Estimates from a network trained on simulations for possibly hypothetical materials.

According to ML-r2SCAN, a calcium disilicide contact on InGaP2 (110) has an interface energy of -0.3 J/m².